Estimated by a model fitted to DFT

Wᵢ migration in rhombohedral lithium tantalate (R3c, rhombohedral) (neutral charge state) was studied in estimated HSE06 hybrid DFT, where its migration barrier equals 1.58 eV.
Within ML-r2SCAN meta-GGA, Bi migration by the interstitial mechanism in MgO (Fm-3m) (rock-salt, charge -1) is found to have a migration barrier of 1.03 eV.
Mnᵢ migration in zircon-type hafnium silicate (I4₁/amd, tetragonal) (3+ charge state) was studied in surrogate r2SCAN meta-GGA, where its migration barrier equals 0.65 eV.
Vacancy-assisted diffusion of substitutional La on Be sites in wurtzite beryllium oxide (P6₃mc, hexagonal) (1- charge state) was studied in surrogate HSE06 hybrid DFT, where its migration barrier equals 3.21 eV.
Within ML-HSE06 hybrid DFT, Coᵢ migration in monoclinic zirconia (P2₁/c, monoclinic) (1+ charge state) is found to have a migration barrier of 2.62 eV.
Bᵢ migration in diamond-cubic carbon (Fd3̄m, cubic) (2- charge state) was studied in ML-estimated r2SCAN meta-GGA, where its migration barrier equals 2.92 eV.
Within estimated r2SCAN meta-GGA, vacancy-assisted diffusion of substitutional Ru on N sites in WC-type tantalum nitride (P6̄m2, hexagonal) is found to have a migration barrier of 4.88 eV.
Vacancy-assisted diffusion of substitutional As on O sites in α-quartz silica (P3₂21, trigonal) (1+ charge state) was studied in ML-estimated r2SCAN meta-GGA, where its migration barrier equals 3.99 eV.
Vacancy-assisted diffusion of substitutional Sc on C sites in 4H-silicon carbide (P6₃mc, hexagonal) (2- charge state) was studied in ML-estimated r2SCAN meta-GGA, where its migration barrier equals 4.06 eV.
Vacancy-assisted diffusion of substitutional P on Al sites in wurtzite aluminum nitride (P6₃mc, hexagonal) (3- charge state) was studied in ML-r2SCAN meta-GGA, where its migration barrier equals 2.98 eV.
Co migration by the interstitial mechanism in BN (F-43m) (zinc-blende, charge +1) was studied in surrogate r2SCAN meta-GGA, where its migration barrier equals 0.93 eV.
Vacancy-assisted diffusion of substitutional Fe on Ga sites in zinc-blende gallium arsenide (F4̄3m, cubic) (2+ charge state) was studied in estimated r2SCAN meta-GGA, where its migration barrier equals 2.47 eV.
Siᵢ migration in θ-alumina (C2/m, monoclinic) (2+ charge state) was studied in ML-estimated HSE06 hybrid DFT, where its migration barrier equals 0.97 eV.
Within ML-r2SCAN meta-GGA, Ru migration by the interstitial mechanism in YOF (R-3m) (rhombohedral, charge +2) is found to have a migration barrier of 2.28 eV.
Within ML-estimated HSE06 hybrid DFT, Snᵢ migration in garnet YAG (Ia3̄d, cubic) (4+ charge state) is found to have a migration barrier of 1.68 eV.
Within estimated HSE06 hybrid DFT, vacancy-assisted diffusion of substitutional Si on P sites in zinc-blende gallium phosphide (F4̄3m, cubic) (neutral charge state) is found to have a migration barrier of 2.88 eV.
Within ML-predicted r2SCAN meta-GGA, S migration by the interstitial mechanism in AlAs (F-43m) (zinc-blende, charge -2) is found to have a migration barrier of 1.25 eV.
Vacancy-assisted diffusion of substitutional Ge on Ga sites in zinc-blende gallium antimonide (F4̄3m, cubic) (neutral charge state) was studied in ML-estimated r2SCAN meta-GGA, where its migration barrier equals 1.65 eV.
B migration by the vacancy mechanism in Y2O3 (Ia-3) (bixbyite, on Y's site, paired with a vacancy of Y, charge -3) was studied in ML-r2SCAN meta-GGA, where its migration barrier equals 2.17 eV.
Moᵢ migration in ordered zinc-blende In₀.₅Ga₀.₅As (P4̄m2, tetragonal) (3+ charge state) was studied in surrogate HSE06 hybrid DFT, where its migration barrier equals 1.36 eV.
Within ML-predicted HSE06 hybrid DFT, Bᵢ migration in orthorhombic yttrium fluoride (Pnma, orthorhombic) (1+ charge state) is found to have a migration barrier of 1.15 eV.
Within ML-estimated r2SCAN meta-GGA, Niᵢ migration in cuprite cuprous oxide (Pn3̄m, cubic) (3+ charge state) is found to have a migration barrier of 0.65 eV.
Inᵢ migration in rutile germanium dioxide (P4₂/mnm, tetragonal) (1+ charge state) was studied in estimated r2SCAN meta-GGA, where its migration barrier equals 0.71 eV.
Within ML-predicted r2SCAN meta-GGA, Bᵢ migration in ordered crystalline IGZO (P2/m, monoclinic) (1+ charge state) is found to have a migration barrier of 1.36 eV.
Within ML-estimated r2SCAN meta-GGA, Niᵢ migration in monoclinic hafnium oxide (P2₁/c, monoclinic) (3+ charge state) is found to have a migration barrier of 3.56 eV.
Beᵢ migration in ordered zinc-blende Si₀.₅Ge₀.₅ (F4̄3m, cubic) (neutral charge state) was studied in surrogate r2SCAN meta-GGA, where its migration barrier equals 0.68 eV.
Yᵢ migration in zinc-blende ZnTe (F4̄3m, cubic) (1+ charge state) was studied in ML-r2SCAN meta-GGA, where its migration barrier equals 1.11 eV.
Fᵢ migration in zinc-blende ZnS (F4̄3m, cubic) (1- charge state) was studied in ML-estimated r2SCAN meta-GGA, where its migration barrier equals 1.14 eV.
Agᵢ migration in zinc-blende indium phosphide (F4̄3m, cubic) (2+ charge state) was studied in ML-HSE06 hybrid DFT, where its migration barrier equals 0.81 eV.
Within ML-HSE06 hybrid DFT, Ruᵢ migration in wurtzite zinc oxide (P6₃mc, hexagonal) (2+ charge state) is found to have a migration barrier of 1.65 eV.
Geᵢ migration in fluorite-type calcium fluoride (Fm3̄m, cubic) (2+ charge state) was studied in ML-r2SCAN meta-GGA, where its migration barrier equals 1.86 eV.
Asᵢ migration in wurtzite gallium nitride (P6₃mc, hexagonal) (1+ charge state) was studied in ML-HSE06 hybrid DFT, where its migration barrier equals 1.08 eV.